Approximate values from a learned model for real and hypothetical materials:

Formula, Space group, Method, Electronic dielectric constant
Cr4 O18 Si1 Ti5, "P-1, No. 2", "ML-HSE06, on the structure from r2SCAN+U", 5.33